Estimates for ideal, clean interfaces

{"formula": "Pm-3m AuZn(100) on Pm-3m CuAu3(110)", "xc": "surrogate r2SCAN+rVV10", "interfacial work of separation [J m⁻²]": 2.65}
{"formula": "La(001) on TiO2(100) (rutile structure)", "xc": "surrogate r2SCAN+rVV10", "remark": "this method failed a lab check: a work of adhesion's change between two substrates", "interfacial work of separation [J m⁻²]": 1.89}
{"formula": "film of cubic HfRu(111) on trigonal SnSe2(0001)", "xc": "surrogate r2SCAN+rVV10", "remark": "this method failed a lab check: work of separation", "interfacial work of separation [J m⁻²]": 2.94}
{"formula": "Fm-3m Rb2S(111) on P21 Te2O5(100)", "xc": "surrogate r2SCAN+rVV10", "interfacial work of separation [J m⁻²]": 0.66}
{"formula": "Li(110) on ZrO2(001) (tetragonal zirconia structure)", "xc": "surrogate r2SCAN+rVV10", "remark": "this method failed a lab check: a work of adhesion's change between two substrates", "interfacial work of separation [J m⁻²]": 1.42}
{"formula": "film of rhombohedral NaYS2(0001) on cubic GaAs(111)B", "xc": "surrogate r2SCAN+rVV10", "interfacial work of separation [J m⁻²]": 0.79}
{"formula": "P4/mmm CuAu(101) on Pm-3m HoHg(100)", "xc": "surrogate r2SCAN+rVV10", "interfacial work of separation [J m⁻²]": 3.01}
{"formula": "film of β′-NbRu(101) on hexagonal BeO(11-20)", "xc": "surrogate r2SCAN+rVV10", "remark": "this method failed a lab check: work of separation", "interfacial work of separation [J m⁻²]": 1.2}
{"formula": "Fm-3m Ir(100) on Fm-3m Rh(110)", "xc": "surrogate r2SCAN+rVV10", "interfacial work of separation [J m⁻²]": 5.55}
{"formula": "film of hexagonal ZrB2(10-11) on tetragonal Nb3Si2(111)", "xc": "surrogate r2SCAN+rVV10", "interfacial work of separation [J m⁻²]": 3.81}
{"formula": "Sb(0001) on RuO2(101) (rutile structure)", "xc": "surrogate r2SCAN+rVV10", "remark": "this method has passed no lab check, and failed one on pairs that react", "interfacial work of separation [J m⁻²]": 0.77}
{"formula": "film of cubic RuAl(100) on cubic ZrMo2(100)", "xc": "surrogate r2SCAN+rVV10", "interfacial work of separation [J m⁻²]": 5.57}
{"formula": "film of orthorhombic Ti9Se2(100) on rhombohedral RbLuS2(0001)", "xc": "surrogate r2SCAN+rVV10", "remark": "this method failed a lab check: work of separation", "interfacial work of separation [J m⁻²]": 0.34}
{"formula": "film of cubic TaN(100) on orthorhombic PtO2(100)", "xc": "surrogate r2SCAN+rVV10", "remark": "this method failed a lab check: work of separation", "interfacial work of separation [J m⁻²]": 4.43}
{"formula": "film of cubic SrPd2(110) on cubic ScNiBi(110)", "xc": "surrogate r2SCAN+rVV10", "remark": "this method failed a lab check: work of separation", "interfacial work of separation [J m⁻²]": 2.22}
{"formula": "film of cubic Fe3O4(110) on orthorhombic AgCuS(110)", "xc": "surrogate r2SCAN+rVV10", "remark": "this method failed a lab check: work of separation", "interfacial work of separation [J m⁻²]": 0.88}
{"formula": "film of cubic LaNi2(100) on cubic YZn(100)", "xc": "surrogate r2SCAN+rVV10", "interfacial work of separation [J m⁻²]": 2.83}
{"formula": "film of cubic ScPdSb(100) on rhombohedral RbNdSe2(10-14)", "xc": "surrogate r2SCAN+rVV10", "interfacial work of separation [J m⁻²]": 1.11}
{"formula": "film of cubic HoTl(100) on monoclinic TiS3(001)", "xc": "surrogate r2SCAN+rVV10", "remark": "this method failed a lab check: work of separation", "interfacial work of separation [J m⁻²]": 3.26}
{"formula": "film of cubic TaN(100) on orthorhombic YSi(010)", "xc": "surrogate r2SCAN+rVV10", "interfacial work of separation [J m⁻²]": 1.73}
{"formula": "film of orthorhombic Mg2SiO4(100) on tetragonal HfO2(001)", "xc": "surrogate r2SCAN+rVV10", "interfacial work of separation [J m⁻²]": 1.2}
{"formula": "P-6m2 WC(11-20) on P63/mmc Co(10-11)", "xc": "surrogate r2SCAN+rVV10", "interfacial work of separation [J m⁻²]": 4.42}
{"formula": "film of rhombohedral LiPb(11-20) on orthorhombic PbZrO3(100)", "xc": "surrogate r2SCAN+rVV10", "remark": "this method failed a lab check: work of separation", "interfacial work of separation [J m⁻²]": 0.62}
{"formula": "film of bcc W(110) on hexagonal LiPd(10-10)", "xc": "surrogate r2SCAN+rVV10", "interfacial work of separation [J m⁻²]": 4}
{"formula": "film of β-WP2(010) on rhombohedral PtTe(0001)", "xc": "surrogate r2SCAN+rVV10", "interfacial work of separation [J m⁻²]": 0.49}
{"formula": "Pnma IrSi(101) on Imm2 Cu2SnTe3(010)", "xc": "surrogate r2SCAN+rVV10", "interfacial work of separation [J m⁻²]": 1.2}
{"formula": "film of rhombohedral As(0001) on hexagonal Ti2AlC(0001)", "xc": "surrogate r2SCAN+rVV10", "interfacial work of separation [J m⁻²]": 2.75}
{"formula": "film of monoclinic ZrTe3(001) on cubic MgAg(110)", "xc": "surrogate r2SCAN+rVV10", "interfacial work of separation [J m⁻²]": 0.87}
{"formula": "Pm-3m TiRu(100) on Immm V3B4(110)", "xc": "surrogate r2SCAN+rVV10", "interfacial work of separation [J m⁻²]": 4.98}
{"formula": "P-6m2 NbN(10-10) on P42/mnm MgTa2O6(100)", "xc": "surrogate r2SCAN+rVV10", "remark": "this method failed a lab check: work of separation", "interfacial work of separation [J m⁻²]": 0.59}
{"formula": "film of C15 YPt2(110) on rhombohedral NaYS2(10-14)", "xc": "surrogate r2SCAN+rVV10", "remark": "this method failed a lab check: work of separation", "interfacial work of separation [J m⁻²]": 1.57}
{"formula": "film of hexagonal Re(10-10) on TaN(10-10) (P-6m2)", "xc": "surrogate r2SCAN+rVV10", "interfacial work of separation [J m⁻²]": 3.65}